Neural-network predictions for real and hypothetical materials

Compound, Space group, System, Theory, Remark, E(+1/0) - E_VBM [eV]
NaNbSeS, P63mc, S on Na's site, ML-r2SCAN+rVV10 with HSE06 band edges, further charges may be stable, 0.18
BaAg2SnSe4, I222, F on Se's site, ML-r2SCAN+rVV10 with HSE06 band edges, further charges may be stable, 0.17
BaSb₂O₆, "P3̄1m, #162", Se atom occupying a Sb lattice site, ML-r2SCAN with HSE06 band edges, further charges may be stable, 3.17
SrHfS₃, "Pnma, #62", Au atom occupying a Sr lattice site, ML-r2SCAN with HSE06 band edges, further charges may be stable, 0.72
MgHgSe₂, "P3m1, #156", F atom occupying a Se lattice site, ML-HSE06, further charges may be stable, 1.15
Ba5Se4S, Immm, F on S's site, ML-DD-RSH-CAM, further charges may be stable, 3.44
Cd₄Se₃S, "Pmn2₁, #31", vanadium atom occupying a Cd lattice site, ML-r2SCAN+rVV10 with HSE06 band edges, further charges may be stable, 1.47
InVO₄, "I4₁/amd, #141", O self-interstitial, ML-r2SCAN with HSE06 band edges, further charges may be stable, 1.28